| Compound | Space group | System | Theory | Remark | Result |
|---|---|---|---|---|---|
| Ac2AlHg2H13 | P1 | at 300 K | ML-DFT (r2SCAN) | - | κ_lat without phonon-isotope scattering 1.99 W m⁻¹ K⁻¹ |
| lithium molybdenum fluoride (Li2Mo3F20) | P-3 | - | ML-r2SCAN+U | without LO-TO splitting | highest optical phonon frequency at Γ 796 1/cm |
| phosphorene monolayer supported on Zr(0001) | - | - | ML-r2SCAN+rVV10 with HSE06 band edges | this method failed a lab check | Schottky barrier height for electrons 0.80 eV |
| copper platinum sulfide (CuPt2S4) | P2/m | Cl substituting for S, at the chemical potential limit most favorable to the defect | ML-r2SCAN with HSE06 band edges | further charges may be stable | defect formation energy with EF halfway between the VBM and CBM 0.81 eV |